Ho$_2$Rh$_3$In (space group P$\bar{3}$m1) by ML-r²SCAN, from the Fermi surface => mean plasma frequency 2.73 eV
Ca$_3$Mg$_3$Si$_9$WAu (space group I$\bar{4}$m2) by ML-r2SCAN => plasma frequency 2.88 eV
Ba$_2$TaS$_4$ (space group I4/mmm) by ML-r²SCAN+rVV10 => plasma frequency 2.68 eV
BaLaAuSi$_3$ (space group P4/nmm) by ML-r2SCAN => plasma frequency 2.77 eV
SrSnSi (space group C2/m) by ML-r2SCAN => plasma frequency 1.73 eV
ZrCuAs$_2$ (space group P4/nmm) by ML-r2SCAN => plasma frequency 4.58 eV
ZrRh$_4$Ge$_6$ (space group I$\bar{4}$2m) by ML-r2SCAN => plasma frequency 3.03 eV
Hf4Cu3Mg (space group P-421m) by ML-r2SCAN => plasma frequency 2.76 eV